Formula & Method & Remark & Effective work function of the metal on the dielectric [eV] \\
\hline
largely disordered Ba3Al on amorphous SiO2 & ML-r2SCAN meta-GGA & a learned potential made the glass; this method failed a lab check & 2.79 \\
crystalline WN/amorphous ZrO2, with 4.5 O/nm² at the interface & ML-r2SCAN meta-GGA & a learned potential made the glass; this method failed a lab check & 4.56 \\
NbY on amorphous SiO2 & ML-r2SCAN meta-GGA & a learned potential made the glass; this method failed a lab check & 3.18 \\
crystalline NiBiC2/amorphous ZrO2 & ML-r2SCAN meta-GGA & a learned potential made the glass; this method failed a lab check & 4.18 \\
Lu3W/amorphous SiO2 & ML-r2SCAN meta-GGA & a learned potential made the glass; this method failed a lab check & 3.28 \\
PtLu/amorphous Al2O3 & ML-r2SCAN meta-GGA & a learned potential made the glass; this method failed a lab check & 3.70 \\
Au3La/amorphous HfO2 & ML-r2SCAN meta-GGA & a learned potential made the glass; this method failed a lab check & 3.61 \\
IrW on amorphous HfO2 & ML-r2SCAN meta-GGA & a learned potential made the glass; this method failed a lab check & 4.23 \\
crystalline Lu on amorphous HfO2 with 2 O/nm² between them & ML-r2SCAN meta-GGA & a learned potential made the glass; this method failed a lab check & 3.39 \\
TcZr/amorphous HfSiO4 & ML-r2SCAN meta-GGA & a learned potential made the glass; this method failed a lab check & 3.96 \\
NbSr/amorphous SiO2 & ML-r2SCAN meta-GGA & a learned potential made the glass; this method failed a lab check & 2.88 \\
Si3Nb/amorphous SiO2 & ML-r2SCAN meta-GGA & a learned potential made the glass; this method failed a lab check & 4.28 \\
crystalline Ti/amorphous SiO2 & ML-r2SCAN meta-GGA & a learned potential made the glass; this method failed a lab check & 3.70 \\
crystalline Ta3PtRe4/amorphous Al2O3, with 7 O/nm² at the interface & ML-r2SCAN meta-GGA & a learned potential made the glass; this method failed a lab check & 4.95 \\
crystalline HfTaC2/amorphous ZrO2 & ML-r2SCAN meta-GGA & a learned potential made the glass; this method failed a lab check & 3.83 \\
crystalline Ti3HfN4 on amorphous ZrO2 with 2 O/nm² between them & ML-r2SCAN meta-GGA & a learned potential made the glass; this method failed a lab check & 3.95 \\